Estimates for ideal, clean interfaces

Compound & Method & W$_{sep}$ [J m-2] \\
\hline
cubic NiAl(110) with a hexagonal Hf$_{2}$S(10$\bar{1}$0) overlayer & surrogate r2SCAN+rVV10 & 2.46 \\
orthorhombic Sr$_{2}$SnS$_{4}$(100) with a cubic ZrO$_{2}$(110) overlayer & surrogate r2SCAN+rVV10 & 0.84 \\